Ba2InAlO5 (Imma), In on Al's site / ML-r2SCAN with HSE06 band edges (remark: further charges may be stable) / transition level above valence band (+1/0) 0.2 eV